Task: estimate the ML-r2SCAN+rVV10 result for Pd(111) on TiO2-ended BaTiO3(001) (cubic perovskite structure) (remark: this method failed a lab check).
Answer: interface separation energy 1.50 J m-2

Q: What does ML-r2SCAN+rVV10 give for Cd (0001) on top of zinc blende-type BN (110) (remark: this method failed a lab check)?
A: The interface separation energy is 0.44 J m-2.

Task: estimate the ML-r2SCAN+rVV10 result for Au (111) on top of ZrC (001) (remark: this method failed a lab check).
Answer: interface separation energy 2.03 J m-2

Q: What does ML-r2SCAN+rVV10 give for In (101) on top of TaB (101) (remark: this method failed a lab check)?
A: The interface separation energy is 2.32 J m-2.